Machine-learning estimates, not calculations

I41/amd YSi2 (101) on Pm-3m YAg (110) / surrogate r²SCAN+rVV10 / W_sep: 2.3 J m⁻²
P213 PdGa(100) on P63/mmc Zr2InN(10-10) / surrogate r²SCAN+rVV10 / W_sep: 1.8 J m⁻²
Ta (110)–Ti-terminated TiB2 (0001) interface / surrogate r²SCAN+rVV10 (remark: this method has passed no lab check, and failed one on pairs that react) / W_sep: 5.2 J m⁻²
C2/m CuAl(11-2) on P-6m2 WN(10-10) / surrogate r²SCAN+rVV10 / W_sep: 1.7 J m⁻²
F-43m ErNiSb (110) on C2/m BaBiO3 (010) / surrogate r²SCAN+rVV10 / W_sep: 2.9 J m⁻²
Zr (0001)–ZrO2-terminated BaZrO3 (001) interface / surrogate r²SCAN+rVV10 (remark: this method failed a lab check: a work of adhesion's change between two substrates) / W_sep: 1.9 J m⁻²
Fm-3m TbAs (100) on Cmce CoGe2 (110) / surrogate r²SCAN+rVV10 / W_sep: 2 J m⁻²
Sn (100)–MgTiO3 (10−14) interface / surrogate r²SCAN+rVV10 (remark: this method failed a lab check: a work of adhesion's change between two substrates) / W_sep: 0.5 J m⁻²
RuAl (110)–MoN (10−10) interface / surrogate r²SCAN+rVV10 (remark: this method has passed no lab check, and failed one on pairs that react) / W_sep: 3.3 J m⁻²
P63/mmc NiSb(10-10) on Fm-3m MnO(100) / surrogate r²SCAN+rVV10 (remark: this method failed a lab check: work of separation) / W_sep: 0.7 J m⁻²
Fm-3m GdSb (100) on C2/m Ni3Sn4 (001) / surrogate r²SCAN+rVV10 / W_sep: 1.5 J m⁻²
Pm-3m ScAl3 (100) on Pm-3m TmMg (100) / surrogate r²SCAN+rVV10 / W_sep: 2.5 J m⁻²